Estimates, from a fitted model

# ML-estimated band gap [electron-volts]; ML-estimated thermal conductivity [W m⁻¹ K⁻¹]
AgSe: 0.82 2.35
BBaSF: 3.14 3.02
BCl2.88F0.12: 6.11 1.66
LiYI<sub>4</sub>O<sub>12</sub>: 4.41 1.11
ZnCuO: 1.83 4.44
Ti<sub>0.96</sub>La<sub>0.04</sub>O<sub>2</sub>: 3.25 4.44
Sn<sub>0.17</sub>Ti<sub>0.83</sub>S<sub>2</sub>: 0.65 2.53
Cd<sub>4</sub>Te<sub>6</sub>Br<sub>6</sub>O<sub>13</sub>: 3.59 0.95
Li<sub>1.84</sub>Na<sub>0.16</sub>CdSnS<sub>4</sub> (Pmn2<sub>1</sub>): 2.91 2.85
FeAsS<sub>3</sub> (R-3): 1.08 3.31
Sr<sub>5</sub>As<sub>5</sub>I<sub>3</sub>: 1.24 0.83
Ca<sub>2</sub>F<sub>2</sub>O<sub>3</sub>Ti: 3.50 3.05
La3TlSnSe7: 1.74 0.55
Hg3P2: 0.66 2.88
SnAg<sub>2</sub>HfSr<sub>2</sub>S<sub>7</sub>: 2.11 0.484
Ba<sub>4</sub>Sb<sub>3</sub>BrS<sub>8</sub>: 2.07 0.70